Estimates for ideal, clean interfaces

ML-estimated r2SCAN+rVV10 gives Fm-3m Pb(110) on Fd-3m TiW(110) [bcc (110)] an interface separation energy of 2.2 J/m².